# Values estimated by a neural network for materials that may not exist (not first-principles results)

With ML-DFT-r2SCAN, we obtain for BaAg3GaS4 [Pna21] a predicted least direct gap of 1.50 eV.

With ML-DFT-r2SCAN, we obtain for Mg3Ag2Ga3 [Cmcm] a plasmonic quality −ε1/ε2 at 633 nm of 0.54.

With ML-DFT-r2SCAN, we obtain for K4SrPu3O12 [Pccm] a magnetisation of 0.171 T.

Calculations on C13H11F2NO [P-1] with ML-r2SCAN+rVV10 shifted to the HSE06 gap yield a birefringence at 589 nm of 0.46.

With ML-DFT-r2SCAN, we obtain for TmIn7FeAg2 [Pm] a least unscreened plasma energy over polarisations of 3.08 eV.

Calculations on WNbOsNi [Pmmm] with ML-DFT-r2SCAN yield an interband ε2 (3 eV) of 22.3.

Calculations on HoPt3Al2 [P6_3/mmc] with ML-DFT-r2SCAN yield a reflectance (650 nm) of 55.7 %.

Calculations on La6GeSe5 [C2/m] with ML-r2SCAN+rVV10 yield a colour CIELAB (L*) of 55.7.